Q: What does ML-r2SCAN+rVV10 give for AgSnBi (R-3m)?
A: The shear modulus is 15 GPa.

Task: estimate the ML-r2SCAN result for the TcOs3O4F16 (10-10) surface (P321, no. 150).
Answer: ionization energy 8.1 eV

Task: estimate the ML-r2SCAN result for amorphous Ta0.42Ge0.36Ti0.22O2.21 (remark: a learned potential made the glass).
Answer: static dielectric constant 14

Q: What does ML-r2SCAN+rVV10 give for the LiF(100)/LaNi2(110) interface (remark: this method failed a lab check)?
A: The work of separation is 0.7 J/m².

Q: What does ML-r2SCAN give for largely disordered MoSr deposited on amorphous HfO2 (remark: a learned potential made the glass)?
A: The unrelaxed work of separation is 3.0 J/m².

Q: What does ML-r2SCAN give for Eu3LuO6 (Cmc21, no. 36) (at 300 K)?
A: The isotopically pure lattice thermal conductivity is 4 W/(m K).

Q: What does ML-r2SCAN give for the LaBiCuAl2 (104) surface (P4/nmm, no. 129)?
A: The surface energy is 0.8 J/m².

Q: What does ML-r2SCAN give for amorphous As31Sb22Se47 (remark: a learned potential made the glass)?
A: The static dielectric constant is 19.

Task: estimate the ML-r2SCAN result for Ce6Ga3Si2RuRh8 (P-1, no. 2).
Answer: bulk modulus 118 GPa

Task: estimate the ML-r2SCAN result for amorphous SiO2/HfO2 with an oxide layer of 50% Bi and 50% Ta, at 10.9×10¹⁴ cations/cm² (remark: a learned potential made the glass; this method failed a lab check; the HfO2 is largely crystalline).
Answer: threshold shift -0.47 V

Task: estimate the ML-r2SCAN result for the erbium oxyorthosilicate (111) surface (C2/c, no. 15) (remark: 4f levels left out).
Answer: ionization energy 6.4 eV

Task: estimate the ML-HSE06 result for the (001) surface of BAsSe3 (P21/c) (from the bulk band edges).
Answer: ionization energy 5.8 eV

Q: What does ML-HSE06 + spin-orbit coupling give for the interface of ZnS0.1875Se0.75Te0.0625 with In0.8125Ga0.1875As0.75P0.25, strained to GaAs (001) (remark: this method failed a lab check)?
A: The electron barrier from the first layer into the second is -0.6 eV.

Q: What does ML-HSE06 + spin-orbit coupling give for the interface of InGaSb (In fraction 0.1875) with GaAsSb (Sb fraction 0.125), strained to GaAs (110) (remark: this method failed a lab check)?
A: The hole barrier from the first layer into the second is 1.0 eV.

Q: What does ML-r2SCAN+rVV10 give for MgZn3Se4 (Pmn21, no. 31) (at 300 K)?
A: The isotopically pure lattice thermal conductivity is 12 W/(m K).

Task: estimate the ML-r2SCAN result for CrP2 on ZnS(110).
Answer: interface energy 1.5 J/m²